Within ML-DFT-r2SCAN, GaTa3Mo [#8] is found to have a lowest plasmon frequency of 21.5 eV.
CaGaZn2Al [#69] was studied in ML-DFT-r2SCAN, where its lowest plasmon frequency equals 12.9 eV.
Sr2Co2Te [#15] was studied in ML-DFT-r2SCAN, where its lowest plasmon frequency equals 12.0 eV.
Within ML-DFT-r2SCAN, SrGaSnPt [C2/c] is found to have a lowest plasmon frequency of 12.6 eV.
Within ML-DFT-r2SCAN, Sc2As [#129] is found to have a lowest plasmon frequency of 16.7 eV.
La3Pd2Ir9 [#71] was studied in ML-DFT-r2SCAN, where its lowest plasmon frequency equals 12.7 eV.
Mg6Cr3Ag8Pd16 [#146] was studied in ML-DFT-r2SCAN, where its lowest plasmon frequency equals 9.7 eV.
Y6Pb2B [Immm] was studied in ML-DFT-r2SCAN, where its lowest plasmon frequency equals 12.9 eV.
Within ML-DFT-r2SCAN, Ca3Ni3Sn [#63] is found to have a lowest plasmon frequency of 11.8 eV.
LaSrYMg [#99] was studied in ML-DFT-r2SCAN, where its lowest plasmon frequency equals 9.8 eV.
Within ML-DFT-r2SCAN, ZnMnIrSi [#216] is found to have a lowest plasmon frequency of 19.9 eV.
Within ML-DFT-r2SCAN, La2Pt3Ba4Al [#115] is found to have a lowest plasmon frequency of 9.1 eV.
Pt3BaGa2 [#59] was studied in ML-DFT-r2SCAN, where its lowest plasmon frequency equals 11.9 eV.
Mg2Pd4Al3 [#12] was studied in ML-DFT-r2SCAN, where its lowest plasmon frequency equals 15.6 eV.
NdGeNi4H7 [#216] was studied in ML-DFT-r2SCAN, where its lowest plasmon frequency equals 15.2 eV.
Within ML-DFT-r2SCAN, ZrTaGa3N2 [#160] is found to have a lowest plasmon frequency of 15.9 eV.